Every entry in this file is a machine-learned estimate of what the listed functional would return, not a calculated or measured result. Some random noise has been added.

ML-predicted HSE06 | Sb at a site normally held by Si paired with Ni on the Si sublattice at nearest-neighbour distance in Si | defect binding energy (pair and separate parts all uncharged, positive means bound) | about 1.33 eV
In this work, the binding energy (separated minus paired, all defects neutral) for a complex of an extra Ni atom between lattice sites and interstitial Pd at nearest-neighbour separation in silicon at the ML-predicted HSE06 level is about 1.42 eV.
With the ML-predicted HSE06 functional, the complex binding energy (sum of the two neutral formation energies minus that of the neutral pair) for substitutional Pt on the Si site adjacent to a single N atom replacing Ge in SiGe works out to 1.9 eV.
Using ML-predicted HSE06, we find that the capture energy (drop in energy on adding one neutral interstitial to the neutral cluster) for one N atom in an interstitial position bound to the dopant-decorated vacancy Be4V in germanium is about 4.64 eV.
For a system consisting of the Cr interstitial in the first coordination shell of Fe occupying one Ge site in SiGe, ordered as zinc blende (the real alloy is random), the ML-predicted HSE06 neutral-pair binding energy (positive when the pair is more stable than its separate neutral parts) is 2.1 eV.
The ML-predicted HSE06 result for the binding energy (cost of moving the two defects far apart, all species neutral) of an empty Si lattice site with a single Cd atom replacing Si as its nearest neighbour in SiGe is about 2.06 eV.
Entry for N on the Si sublattice as a nearest neighbour of substitutional Zn in Si (Fd-3m): ML-predicted HSE06 pair binding energy (neutral charge states, negative if unbound) = 2.3 eV.
